compound; space group; system; method; remark; result
Pd; Fm-3m; dilute Cu solute; ML-r2SCAN; -; solution energy E_sol (elemental solute reference) -0.19 eV
CuNbO3; C2/m; substitutional chromium on the niobium site; ML-r2SCAN with HSE06 band edges; further charges may be stable; (0/-) acceptor level above the valence band 1.14 eV